A fitted model's guesses for possibly hypothetical materials (not calculations).

Calculations on Fe11Ti(SbO4)8 (No. 2) with ML-r2SCAN+U yield a bulk modulus K of 128 GPa. With ML-DFT (r2SCAN), we obtain for Ni8Al7 (No. 164) a rigidity modulus of 76 GPa.